Estimates, from a fitted model

# ML-estimated polycrystalline Poisson's ratio; ML-estimated isotropic shear modulus [GPa]; ML-estimated bulk modulus [GPa]
Nb3.9Ge0.1, 0.40, 37, 179
Y6ZnInN2, 0.19, 70, 93
SrFe2Li2N2, 0.27, 38, 72
SrRh2(P2O7)2, 0.25, 49, 73
RbGa3H12N2, 0.26, 7.8, 11.9
MnV2, 0.33, 76, 192
NdIr8, 0.30, 120, 257
AlMn2C2, 0.26, 90, 161
Ti2CuC, 0.29, 71, 148
TaCrGeB, 0.24, 130, 215
Mg2.85Cs0.15Sb0.995Bi0.995Te0.01, 0.33, 14, 39.6
ZnCo3B2, 0.27, 120, 226
Nb9Ir4, 0.33, 90, 258
Ho0.99Y0.01ClO, 0.28, 42, 83
Li7CaSb3O12, 0.23, 62, 97
Ba3MnSb4S11, 0.29, 16, 32.1